Estimated by a model fitted to DFT

Task: estimate the surrogate r2SCAN+rVV10 result for the tetragonal HfO2(100)/Sr2PdO3(001) interface.
Answer: separation work 1.8 J/m2

Task: estimate the surrogate r2SCAN+rVV10 result for the VB2(10-12)/GeSe(100) interface (remark: this method failed a lab check: work of separation).
Answer: separation work 2 J/m2

Q: What does surrogate r2SCAN+rVV10 give for I4/mmm Pt2Si(100) on P21/c Pd7Se2(001)?
A: The separation work is 2.8 J/m2.

Task: estimate the surrogate r2SCAN+rVV10 result for the Ta3Al2C(100)/Th(100) interface.
Answer: separation work 3.5 J/m2

Task: estimate the surrogate r2SCAN+rVV10 result for the LaSe(100)/Co2AlSi2(01-11) interface.
Answer: separation work 1.6 J/m2

Q: What does surrogate r2SCAN+rVV10 give for the V2GaC(0001)/HfMo2(110) interface?
A: The separation work is 4.8 J/m2.

Task: estimate the surrogate r2SCAN+rVV10 result for Na2O(111) (antifluorite type) with a Mg(0001) overlayer (remark: this method failed a lab check: a work of adhesion's change between two substrates).
Answer: ideal work of separation (W_sep) 0.3 J/m2

Task: estimate the surrogate r2SCAN+rVV10 result for the Pd3Te2(110)/Mg3Sb2(10-11) interface (remark: this method failed a lab check: work of separation).
Answer: separation work 1.1 J/m2

Task: estimate the surrogate r2SCAN+rVV10 result for the CoPt(001)/Cu3Sn(100) interface.
Answer: separation work 3.5 J/m2

Q: What does surrogate r2SCAN+rVV10 give for P63/mmc V2GaC(10-10) on I-42d CuInSe2(101) (remark: this method failed a lab check: work of separation)?
A: The separation work is 1.2 J/m2.

Task: estimate the surrogate r2SCAN+rVV10 result for the Nb3Te4(10-10)/ferroelectric orthorhombic ZrO2(100) interface (remark: this method failed a lab check: work of separation).
Answer: separation work 1.2 J/m2

Task: estimate the surrogate r2SCAN+rVV10 result for Pm-3m ThRh3(100) on P6422 TaSi2(0001).
Answer: separation work 5.5 J/m2

Task: estimate the surrogate r2SCAN+rVV10 result for Fm-3m Ca(110) on P63/mmc MoS2(0001) (remark: this method failed a lab check: work of separation).
Answer: separation work 1.3 J/m2

Q: What does surrogate r2SCAN+rVV10 give for the Ru4Si3(001)/CoSn2(101) interface?
A: The separation work is 2.5 J/m2.

Q: What does surrogate r2SCAN+rVV10 give for the Co2AlSi2(0001)/W5Si3(110) interface?
A: The separation work is 3.6 J/m2.

Task: estimate the surrogate r2SCAN+rVV10 result for Fddd Ag2SeO4(001) on R-3m B6P(0001).
Answer: separation work 4.1 J/m2